{"formula": "YZr6Ni", "sg": "P4/mmm", "xc": "ML-DFT (r2SCAN)", "least unscreened plasma energy over polarisations [eV]": 2.63}